These calculated values have been blurred a little, so none is exact.

When the complex formed by Al at the Ga position and F at the O position (Al_{Ga}–F_{O}) in beta-gallium oxide (C2/m, No. 12) is treated with approximate HSE06 hybrid DFT, the E_bind for Fermi level at the conduction band minimum (positive means attraction) is about -0.08 eV.
The value we adopt for the approximate r2SCAN meta-GGA mean segregation energy ΔE_seg per point defect of a (101̄3) ruthenium grain boundary with sulfur atoms occupying interstices 1 and 3 is about -1.8 eV.
Note on the complex formed by La at the Hf position and Mg at the Hf position (La_{Hf}–Mg_{Hf}) in HZO (Pc, No. 7, long-range-ordered alloy): E_bind for La_{Hf}⁻ + Mg_{Hf}²⁻ -> (La_{Hf}-Mg_{Hf})³⁻ (positive means attraction) with approximate PBE0 is about -0.1 eV.
If you need the valence band offset ΔEv (positive if lower in MoTe₂) for a bilayer with MoTe₂ on top of Sb₂Te₃ (remark: this method failed a lab check: barrier for holes), approximate r2SCAN+rVV10 with HSE06 band edges gives about -0.25 eV.
With exchange and correlation described by approximate HSE06 + spin-orbit coupling, the conduction band offset ΔEc (positive if lower in CdSe₀.₀₆₂₅Te₀.₉₃₇₅) for the interface of CdSeTe (93.75% Te) with CdMgTe (68.75% Cd), strained to CdTe (001) is about 0.52 eV.
This section concerns diffusion of interstitial As in zincblende cadmium telluride (q = +1), whose 3D migration energy barrier Em in approximate HSE06 hybrid DFT is 0.32 eV.
Question: For Si incorporated on Al or Ga sites at the Al₀.₂₅Ga₀.₇₅N/GaN(0001) heterojunction interface (impurity sheet density 2.85×10¹⁴ cm⁻²), what is the site-energy difference ΔE (Al₀.₂₅Ga₀.₇₅N interior − GaN interior) in approximate r2SCAN meta-GGA? Answer: about -0.10 eV.
At the approximate r2SCAN meta-GGA level, the (2-/3-) triple acceptor level above the valence band for the complex formed by Si at the B position and the B vacancy (Si_{B}–V_{B}) in h-boron nitride (P6₃/mmc, No. 194) (remark: Si_B–v_B(-3) may not be converged) is 4.8 eV.
We consider a (101̄4) grain boundary in ruthenium with sulfur occupying interstitial position 1, for which the approximate LDA (Quantum ESPRESSO, on a learned potential's structure) mean segregation energy ΔE_seg per point defect is about -2.59 eV.
Density functional theory with approximate HSE06 + spin-orbit coupling puts the conduction band offset ΔEc (positive if lower in InAs₀.₈₇₅Sb₀.₁₂₅) for the interface of InAsSb (12.5% Sb) with AlGaSb (43.75% Al), strained to GaAs₀.₃₁₂₅Sb₀.₆₈₇₅ (001) at about 1.11 eV.
